Estimated by a model fitted to DFT

We ran estimated HSE06 on a complex of C at an O site and a Cu atom at an interstitial site in α-Al2O3 and found that its fixed-charge binding energy (q = +3) is 0.5 eV.